# Surrogate-model predictions for known or invented materials

We ran ML-r2SCAN on Hf4Ni4Si7 (space group I4/mmm) and found that its reflectance (650 nm) is 50 %.
We ran ML-r2SCAN on orthorhombic Zn2Pd6Si (space group Pmmm, No. 47) and found that its reflectance (650 nm) is 65 %.